Crystal, Symmetry, System, Theory, CBM depth below vacuum [eV]
Ag2 Cd1 Ge1 S3 Se1, Cm, "(010) facet, from the bulk band edges", ML-HSE06, 4.88